{"formula": "interface between Tl(0001) and HfSi(111) (FeB structure)", "xc": "ML-r²SCAN+rVV10", "remark": "this method failed a lab check", "interfacial cleavage energy [J/m²]": 1.32}
{"formula": "Ag(111) on Sc-ended ScB2(11−21) (aluminium diboride structure)", "xc": "ML-r²SCAN+rVV10", "remark": "this method failed a lab check", "interfacial cleavage energy [J/m²]": 1.88}